# Properties predicted by machine learning for possibly hypothetical materials (not calculations)

[ML-r2SCAN meta-GGA] Y2Zn7Al (space group P-4m2): elastic constant (C66) = 49.3 GPa
[ML-r2SCAN+rVV10] Ir₃SF (space group Pmma): cohesive energy = 5.77 eV/atom
[ML-r2SCAN+rVV10] Bi₁₂Ba₂Te₂₁ (space group R3̄): volume = 36.5 Å³ per atom
[ML-r2SCAN meta-GGA] BeMgSe₂ (space group P4̄2₁m): net moment = 0.000 μB per atom
[ML-r2SCAN meta-GGA] HfYONS (space group P3m1): reflectance below the gap = 0.180
[ML-HSE06 hybrid DFT] Lu₄CaNaKO₈ (space group P2₁/m): birefringence = 0.077
[ML-HSE06 hybrid DFT] Rb₄GeO₄ (space group P1̄), (101) facet, from the bulk band edges: electron affinity = -0.55 eV
[ML-r2SCAN meta-GGA] Ag₄Zn₂Ba₃ (space group C2/m): least unscreened plasma energy over polarisations = 3.15 eV